Estimates, from a fitted model

Columns: ML-estimated second-order elastic constant C44 [GPa]; ML-estimated temperature of fusion [K]; ML-estimated Debye characteristic temperature [K]
NSi 40 1800 672
Fe7Pt 110 1700 378
Si0.04Ga0.96 33 430 280
La3Si2Br17 7.8 660 141
AsMg 26 1300 323
K3Rb2TiCd3F15 14 970 276
Ti0.36V0.64 32 1700 294
KCl0.18Br0.82 5.5 980 178
CCe3Si4 57 1800 341